Predictions of a model fitted to DFT for possibly hypothetical materials.

AgFe3(TaO2)4(TaO3)16 [P1] / ML-r²SCAN+rVV10 / bulk modulus B0: 152 GPa
Ga₂InZr₅ [I4/mcm, no. 140] / ML-DFT-r2SCAN / bulk modulus B0: 108 GPa
Ba5Sc37Ga13Mo [R-3] / ML-DFT-r2SCAN / bulk modulus B0: 53 GPa
Sn₇Hf₅O₂₄ [Pmmm, no. 47] / ML-r²SCAN+rVV10 / bulk modulus B0: 222 GPa
Pd₄Ag₅In₄Mg₅ [I4/mmm, no. 139] / ML-DFT-r2SCAN / bulk modulus B0: 91 GPa
Nb₆BTe [Pm-3, no. 200] / ML-DFT-r2SCAN / bulk modulus B0: 184 GPa
CsCdSb9Ir3PtS [P-1] / ML-DFT-r2SCAN / bulk modulus B0: 81 GPa
Cu₉V₈O₃₂ [P-1, no. 2] / ML-DFT-r2SCAN / bulk modulus B0: 79 GPa
Ga₉Al₅MgO₂₂ [P-1, no. 2] / ML-DFT-r2SCAN / bulk modulus B0: 197 GPa
NbPO5 [P-1] / ML-DFT-r2SCAN / bulk modulus B0: 76 GPa
CuFe₂W₃N [Fd-3m, no. 227] / ML-DFT-r2SCAN / bulk modulus B0: 274 GPa
ScSI [Pmmn, no. 59] / ML-r²SCAN+rVV10 / bulk modulus B0: 25.9 GPa